amorphous Si40Y31Sr29 oxynitride with 36% N; an ML model of a learned potential; ρ 4.12 g/cm³
BeNb on amorphous SiO2; ML-r2SCAN (remark: a learned potential made the glass); work of separation with slabs frozen at the interface geometry 2.19 J m⁻²
NiSi2 (111) contact to 1L WS2; ML-r2SCAN+rVV10; unrelaxed interfacial cleavage energy 0.35 J m⁻²
NbPN [P4/nmm], (001) surface; ML-PBEsol; vacuum work function 4.85 eV
Al0.875Ga0.125As0.1875Sb0.8125/InxAl1−xP (x = 0.875) heterostructure grown on GaSb(001); ML-HSE06 + SOC (remark: this method failed a lab check); CBO (second layer − the first layer) -0.72 eV
Rh (110) contact to 1L Bi2Se3; ML-r2SCAN+rVV10; unrelaxed interfacial cleavage energy 3.55 J m⁻²
Ca5Si2N6 [C2/m, no. 12], point defect La(Ca), in the growth that favours it most; ML-r2SCAN with HSE06 band edges (remark: further charges may be stable); midgap formation energy 0.10 eV
Pt2BiSe3 [P-3m1, no. 164]; ML-r2SCAN+rVV10; plasma energy 3.65 eV